Calculated results with some random noise added

bulk 2H-WSe2, interstitial Fe in the 0 charge state, unpaired electrons: 2 by approximate r2SCAN -> activation energy for migration (within the (0 0 1) plane) 0.87 eV
SiC (P63mc), Sn_Si bound to a nearest-neighbour Si vacancy, q = -2, 4H, unpaired electrons: 2 by approximate r2SCAN -> migration enthalpy (within the (0 0 1) plane) 2.47 eV
ZrN (Fm-3m), Cr on the Zr site paired with a Zr vacancy, rock-salt by approximate r2SCAN (remark: The lowest form has the vacancy as far from the guest as the definition allows, so they may repel, and be kept together only by the definition) -> diffusion barrier (in all three dimensions) 3.07 eV
AlAs (F-43m), Sb migration by the interstitial mechanism, zinc-blende, charge -1 by approximate HSE06 (remark: In r2SCAN a form with the displaced host atom further from the guest, or the host further rearranged, lies up to 0.6 eV below the lowest compact form) -> rate-limiting migration barrier (in all three dimensions) 0.57 eV
La2O3, P_i^+5, hexagonal by approximate r2SCAN (remark: The lowest form's or the saddle's largest moves, in the smaller cell and then in HSE06, add up to over 0.8 Å, so HSE06's value is less sure) -> migration enthalpy (within the (0 0 1) plane) 2.41 eV
LaAlO3, +5 state of mobile interstitial Ta, rhombohedral by approximate HSE06 (remark: In r2SCAN a form with the displaced host atom further from the guest, or the host further rearranged, lies up to 0.7 eV below the lowest compact form) -> migration energy (in all three dimensions) 4.43 eV
Sc2O3 (Ia-3), interstitial He atoms in the 0 charge state, bixbyite by approximate HSE06 -> diffusion barrier (in all three dimensions) 1.17 eV
garnet Y3Al5O12, N_O–V_O complex in charge state +1 by approximate r2SCAN -> diffusion barrier (in all three dimensions) 1.04 eV
BeO, 0 state of interstitial Zn, wurtzite by approximate HSE06 -> activation energy for migration (within the (0 0 1) plane) 1.4 eV
ZnTe (F-43m), diffusing Ar interstitials [0], zinc-blende by approximate r2SCAN -> migration barrier (in all three dimensions) 0.54 eV
LiTaO3, He in interstitial configuration [0], rhombohedral by approximate r2SCAN -> migration barrier (in all three dimensions) 0.58 eV
α-Al2O3, mobile interstitial Ru with charge +1, unpaired electrons: 1 by approximate r2SCAN -> migration barrier (within the (0 0 1) plane) 2.84 eV